Read every value below as a machine-learned estimate of what the stated method would give, not as a calculation or measurement. Some random noise has been added.

Within the ML-predicted HSE06 approximation, the binding energy for Ba occupying one B site directly beside W on the B sublattice in cubic BN (remark: all defects neutral) takes the value 1.1 eV.
The ML-predicted r2SCAN+rVV10 value of the impurity-modified work of separation for La2O3(0001) (A-type sesquioxide structure) covered first with H at 1/4 monolayer coverage and then with Nb(110) (remark: this method failed a lab check: a work of adhesion's change between two substrates) is about 1.4 J/m².
Checked the ML-predicted r2SCAN segregation energy (dopant energy at the best interface site minus that inside the semiconductor) for Lu3Si5 on Si(111) with a single Sb atom replacing Si at the interface (remark: an idealized interface) and got -0.9 eV.
The segregation energy (best interface site versus semiconductor bulk, negative values favour pile-up) for the HfH2 (relaxed from COD 2310961)/Si(111) heterointerface hosting the Ta_i defect (remark: an idealized interface), according to ML-predicted r2SCAN, is about -3.1 eV.
When the B_i defect held at a vacancy decorated with two P on adjacent substitutional sites in germanium is treated with ML-predicted HSE06, the interstitial detachment energy (cost of moving the added interstitial far from the cluster, all species neutral) is 4.45 eV.
In the ML-predicted HSE06 description of In occupying one Ge site and an interstitial Nb atom on neighbouring sites in germanium, the pair binding strength (energy by which the neutral pair lies below its separate neutral constituents) is about 1.33 eV.
The segregation energy (final minus initial energy as the dopant leaves the semiconductor interior for the best interface site) that ML-predicted r2SCAN assigns to the Ti_i defect at the interface of SiGe(001) with an overlayer of MnSi (FeSi type) (remark: an idealized interface) is -1.8 eV.
When Si on the Ge sublattice at an interface site in the Nb3Ge (A15)/Ge(110) stack (remark: an idealized interface) is treated with ML-predicted r2SCAN, the dopant segregation energy (best interface site relative to the semiconductor interior, negative if the interface is preferred) is -0.13 eV.
System: H at an interstitial site at the Si(001) face beneath a layer of Lu5Si3 (remark: an idealized interface); functional: ML-predicted r2SCAN; interfacial segregation energy: -1.2 eV.
For the Mg_Zn substitutional defect paired with a single Zn interstitial at nearest-neighbour distance in ZnSe, the defect binding energy (pair and separate parts all uncharged, positive means bound) expected from ML-predicted HSE06 is 0.79 eV.
With exchange and correlation described by ML-predicted r2SCAN, the interfacial work of separation for a layer of Ir(111) on a substrate of Na2O(111) (antifluorite structure) with N at an areal density of 11.5 nm^-2 sandwiched between them (remark: not checked against measurements) is about 0.0 J/m2.
Within the ML-predicted HSE06 approximation, the pair binding energy for a complex of one Ag atom in place of a host Si atom and a single Cu atom replacing Si at nearest-neighbour separation in SiGe (remark: all defects neutral) takes the value 0.23 eV.
Entry for a pair of adjacent defects in bulk hexagonal BN comprising the Bi-on-N substitution and one Al atom in an interstitial position (remark: all defects neutral): ML-predicted HSE06 binding energy = 1.14 eV.
If ML-predicted r2SCAN is used for a substitutional B atom at the interface between YB2 and Si(111) (remark: an idealized interface), the resulting segregation energy (best interface site versus semiconductor bulk, negative values favour pile-up) is -0.73 eV.
The ML-predicted HSE06 data give the neutral-state binding energy for interstitial Al in the first coordination shell of the Cd_Ge substitutional defect in SiGe, ordered as zinc blende (the real alloy is random) as 1.91 eV.
The ML-predicted r2SCAN value of the dopant segregation energy (best interface site relative to the semiconductor interior, negative if the interface is preferred) for substitutional P on the Ge site at the buried interface of NiGa (CsCl type)-covered Ge(001) (remark: an idealized interface) is -1.3 eV.
